Estimates from a network trained on simulations (not simulated directly).

ML-r2SCAN+rVV10 run on glassy Ti0.68Sc0.32OxNy (N/(N+O) = 0.5) (remark: a learned potential made the glass) finished: Young's modulus E = 156 GPa